ReSi on 4H-SiC(000-1) / ML-r²SCAN with HSE06 band edges (remark: this method failed a lab check) / electron barrier 1.56 eV
Cu2Sb on 6H-SiC(0001) / ML-r²SCAN with HSE06 band edges (remark: this method failed a lab check) / electron barrier 1.04 eV
Si(110) contacted by Hf2Au, with As segregation / ML-r²SCAN with HSE06 band edges (remark: this method failed a lab check) / electron barrier 0.26 eV
6H-SiC(0001) contacted by MgGa2 / ML-r²SCAN with HSE06 band edges (remark: this method failed a lab check) / electron barrier 1.13 eV
Ge(110) contacted by Re / ML-r²SCAN with HSE06 band edges (remark: this method failed a lab check) / electron barrier 0.46 eV
4H-SiC(000-1) contacted by TaPd2 / ML-r²SCAN with HSE06 band edges (remark: this method failed a lab check) / electron barrier 1.24 eV
Yb3Ge5 on Si(111), with segregated La / ML-r²SCAN with HSE06 band edges (remark: this method failed a lab check) / electron barrier 0.31 eV
SiGe(110) contacted by FeB4 / ML-r²SCAN with HSE06 band edges (remark: this method failed a lab check) / electron barrier 0.65 eV
MoSi2 on AlGaN2(10-10) / ML-r²SCAN with HSE06 band edges (remark: this method failed a lab check) / electron barrier 1.45 eV
AlN(0001) contacted by Ta / ML-r²SCAN with HSE06 band edges (remark: this method failed a lab check) / electron barrier 2.75 eV
AlN(10-10) contacted by Sc5Sn3 / ML-r²SCAN with HSE06 band edges (remark: this method failed a lab check) / electron barrier 2.30 eV
InAs(100) contacted by AgZn / ML-r²SCAN with HSE06 band edges (remark: this method failed a lab check) / electron barrier -0.34 eV
InAlAs2(001) contacted by Ta5Si3 / ML-r²SCAN with HSE06 band edges (remark: this method failed a lab check) / electron barrier 0.59 eV
OsO2 on GaP(110) / ML-r²SCAN with HSE06 band edges (remark: this method failed a lab check) / electron barrier 1.11 eV
c-BN(110) contacted by Zr2Pd / ML-r²SCAN with HSE06 band edges (remark: this method failed a lab check) / electron barrier 3.20 eV
Mo3Os on 6H-SiC(000-1) / ML-r²SCAN with HSE06 band edges (remark: this method failed a lab check) / electron barrier 1.06 eV